Neural-network predictions for possibly hypothetical materials

ML-r2SCAN run on Hf4ZnCu11 (space group P4mm) finished: plasma frequency along the direction where it is lowest = 2.28 eV
ML-r2SCAN run on Ag₃Po₂ (space group Pmma) finished: plasma frequency along the direction where it is lowest = 1.81 eV
ML-r2SCAN run on CaFe₂Si₂ (space group I4/mmm) finished: plasma frequency along the direction where it is lowest = 1.80 eV
ML-r2SCAN run on ScMn₂Au₄Al (space group R-3m) finished: plasma frequency along the direction where it is lowest = 4.73 eV
ML-r2SCAN+rVV10 run on La₂PtAs (space group R-3m) finished: plasma frequency along the direction where it is lowest = 3.17 eV
ML-r2SCAN run on ThPt₁₂ (space group R-3m) finished: plasma frequency along the direction where it is lowest = 3.38 eV
ML-r2SCAN run on Hf2BN (space group P63/mmc) finished: plasma frequency along the direction where it is lowest = 3.58 eV
ML-r2SCAN run on Zr₄AuSe₅ (space group C2/m) finished: plasma frequency along the direction where it is lowest = 1.45 eV
ML-r2SCAN run on V₂SbSe₂ (space group P2₁/m) finished: plasma frequency along the direction where it is lowest = 0.81 eV
ML-r2SCAN run on YNb₂Si₉ (space group R-3m) finished: plasma frequency along the direction where it is lowest = 2.61 eV
ML-r2SCAN run on Y₅Cu₄Ge (space group P4/mmm) finished: plasma frequency along the direction where it is lowest = 2.74 eV
ML-r2SCAN run on Sr₂HfLa₇P₃ (space group I-4m2) finished: plasma frequency along the direction where it is lowest = 1.13 eV
ML-r2SCAN run on BaBi4Nb5 (space group P4/mmm) finished: plasma frequency along the direction where it is lowest = 1.06 eV
ML-r2SCAN run on Hf₃V₃CoAs₂ (space group P2₁/m) finished: plasma frequency along the direction where it is lowest = 1.71 eV
ML-r2SCAN run on Hf₄Ag₅Pt (space group C2/m) finished: plasma frequency along the direction where it is lowest = 2.12 eV
ML-r2SCAN+rVV10 run on La₅Zn₂C₂ (space group P4/mmm) finished: plasma frequency along the direction where it is lowest = 2.12 eV
ML-r2SCAN run on Y6Al3Ag3Pd31 (space group R-3) finished: plasma frequency along the direction where it is lowest = 2.64 eV
ML-r2SCAN run on ZrTiSi₂ (space group P2₁/m) finished: plasma frequency along the direction where it is lowest = 2.48 eV
ML-r2SCAN run on YMn₂Si₃ (space group Cmcm) finished: plasma frequency along the direction where it is lowest = 1.58 eV
ML-r2SCAN run on FeRhPtZn (space group I-4m2) finished: plasma frequency along the direction where it is lowest = 4.99 eV
ML-r2SCAN run on Y₂PdAg (space group P4/mmm) finished: plasma frequency along the direction where it is lowest = 5.62 eV
ML-r2SCAN run on HfNbIr₂ (space group P4/mmm) finished: plasma frequency along the direction where it is lowest = 5.80 eV
ML-r2SCAN run on Ca₂Fe₄Sn₃As (space group P-4m2) finished: plasma frequency along the direction where it is lowest = 1.48 eV
ML-r2SCAN run on La₂PdSn₈ (space group P-3m1) finished: plasma frequency along the direction where it is lowest = 3.55 eV
ML-r2SCAN+rVV10 run on BaSr₃Ir (space group I4/mmm) finished: plasma frequency along the direction where it is lowest = 2.20 eV
ML-r2SCAN run on AlRuRh2 (space group Pmmm) finished: plasma frequency along the direction where it is lowest = 3.69 eV
ML-r2SCAN run on Hf₃Ti₃Pt₂C (space group P-62m) finished: plasma frequency along the direction where it is lowest = 1.65 eV
ML-r2SCAN run on ZrTi₂Au₃ (space group P-3m1) finished: plasma frequency along the direction where it is lowest = 2.55 eV
ML-r2SCAN run on TaNbFeAu (space group P4mm) finished: plasma frequency along the direction where it is lowest = 2.52 eV
ML-r2SCAN run on CaIr₂Ga₅ (space group Immm) finished: plasma frequency along the direction where it is lowest = 3.98 eV
ML-r2SCAN run on Sc₃Cu₇Ge₄ (space group Imm2) finished: plasma frequency along the direction where it is lowest = 2.56 eV
ML-r2SCAN run on GeHf₆N₃ (space group P2₁/m) finished: plasma frequency along the direction where it is lowest = 1.71 eV